# Output of a DFT surrogate for real and hypothetical materials (not first-principles results)

We ran ML-r2SCAN+rVV10 with HSE06 band edges on the cubic Cu3VS4(110)/cubic Ge(100) heterojunction and found that its valence offset (film less substrate) is -1.14 eV.
We ran ML-r2SCAN+rVV10 with HSE06 band edges on the cubic MgS(100)/orthorhombic Si2N2O(110) heterojunction and found that its valence offset (film less substrate) is 0.59 eV.
When the cubic NaBr(100)/orthorhombic SrY2O4(001) heterojunction is calculated with ML-r2SCAN+rVV10 with HSE06 band edges, the valence offset (film less substrate) is -0.47 eV.
When the hexagonal CdSe(11-20)/rhombohedral Ba2BiSbO6(01-12) heterojunction is calculated with ML-r2SCAN+rVV10 with HSE06 band edges, the valence offset (film less substrate) is -0.11 eV.